# ML estimates for materials that may not exist (not first-principles results)

Mg (Fm-3m), dilute Nb solute; ML-r2SCAN; enthalpy of solution from the pure element 1.22 eV
cubic Ir (Fm-3m, cubic), dilute limit of Cu doping; ML-r2SCAN; enthalpy of solution from the pure element 0.48 eV
cubic Tc (Fm-3m, cubic), dilute limit of Te doping; ML-r2SCAN; enthalpy of solution from the pure element 0.95 eV
Bi (R-3m), dilute Sn solute; ML-r2SCAN+rVV10; enthalpy of solution from the pure element 0.24 eV
fcc Au, dilute limit of Ba doping; ML-r2SCAN; enthalpy of solution from the pure element -0.27 eV
bcc Nb, dilute limit of Ge doping; ML-r2SCAN; enthalpy of solution from the pure element -1.02 eV
omega-phase Ti, dilute limit of Ge doping; ML-r2SCAN; enthalpy of solution from the pure element -1.34 eV